Estimated by a model fitted to DFT

With ML-hybrid DFT (HSE06), we obtain for In migration by the interstitial mechanism in HfO2 [P21/c] (monoclinic, charge +3) a migration barrier of 2.36 eV.
Calculations on the N<sub>i</sub>-Mg<sub>C</sub> complex in 4H-SiC with ML-predicted hybrid DFT (HSE06) yield a pairing energy (isolated defects minus complex) for neutral defects of 2.12 eV.
Calculations on interstitial vanadium next to a N atom occupying an O lattice site in alpha-Al<sub>2</sub>O<sub>3</sub> with surrogate hybrid DFT (HSE06) yield a pairing energy (isolated defects minus complex) for (N<sub>O</sub>-vanadium<sub>i</sub>)<sup>•••</sup> formed from N<sub>O</sub><sup>×</sup> + vanadium<sub>i</sub><sup>•••</sup> of 0.62 eV.